Predictions of a model fitted to DFT for possibly hypothetical materials (not first-principles results)

two-layer NbRuTi4 slab
functional: ML-r2SCAN+rVV10
remark: this method failed a lab check
reversible work of separation per unit interface area: 0.391 J/m²

two-layer MnAgP2S6 slab
functional: ML-r2SCAN+rVV10
remark: this method failed a lab check
reversible work of separation per unit interface area: 0.249 J/m²